Surrogate-model predictions

Formula & Functional & Interface separation energy [J m-2] \\
\hline
wurtz-stannite Cu₂HgSiSe₄(010) on top of orthorhombic Ag₃PSe₄(010) & ML-r2SCAN+rVV10 & 0.5 \\
TiO₂(110) [P4₂/mnm] on top of hexagonal NaO(101̄0) & ML-r2SCAN+rVV10 & 1.2 \\